crystal  symmetry  case  functional  remark  result
(100) HfAs4S2O10 surface  C2/c, #15  from the bulk band edges  ML-r2SCAN meta-GGA  -  ionization potential 6.49 eV
RbNaCoMnSe3  C2/c  Se on Mn's site  ML-r2SCAN with HSE06 band edges  further charges may be stable  transition level above valence band (+1/0) 0.42 eV
Sc5IrSb6  C2/m, #12  -  ML-r2SCAN meta-GGA  -  bulk modulus 76 GPa
(010) Cu12In6TaTe12 surface  P21/m, #11  -  ML-r2SCAN meta-GGA  -  adsorption energy of S by r2SCAN -0.77 eV
ZrPd3 on InGaP2(001)  -  -  ML-r2SCAN with HSE06 band edges  this method failed a lab check  electron barrier 0.82 eV
H8ThO6  R-3  -  ML-r2SCAN meta-GGA  without LO-TO splitting  highest zone-center phonon frequency 3712 cm⁻¹
Dy4MgGa3C16  Pmm2, #25  -  ML-r2SCAN meta-GGA  -  resistivity at 300 K 15.7 μΩ cm
LiS2  C2/c, #15  -  ML-r2SCAN and r2SCAN+rVV10  -  static dielectric constant 8.7